Estimated by a model fitted to DFT

{"formula": "hexagonal Ti3Al(0001) deposited on rhombohedral Al6Ge5(10-11)", "xc": "ML-predicted r²SCAN+rVV10", "remark": "this method failed a lab check: work of separation", "work of separation [J/m²]": 3.01}